Approximate values from a learned model for real and hypothetical materials

Mg16TaAl4Ir2Rh2 in C2 | ML-r²SCAN | cohesive energy including spin-orbit coupling 3.15 eV atom⁻¹
Sr3ZnSn2 in Pmm2 | ML-r²SCAN | cohesive energy including spin-orbit coupling 2.76 eV atom⁻¹
Mg2ZnGa3Cu13Pt4 in P1 | ML-r²SCAN | cohesive energy including spin-orbit coupling 3.90 eV atom⁻¹
AcYMn2Sb2O2 in Pca21 | ML-r²SCAN | cohesive energy including spin-orbit coupling 5.01 eV atom⁻¹
Ni4Pd13Sn3 in P-31m | ML-r²SCAN | cohesive energy including spin-orbit coupling 4.29 eV atom⁻¹
BaTeSe3 in Pnma | ML-r2SCAN+rVV10 | cohesive energy including spin-orbit coupling 3.52 eV atom⁻¹
Y4AgTe3 in Cmmm | ML-r2SCAN+rVV10 | cohesive energy including spin-orbit coupling 4.63 eV atom⁻¹
La3CuGe3 in C2/m | ML-r²SCAN | cohesive energy including spin-orbit coupling 4.63 eV atom⁻¹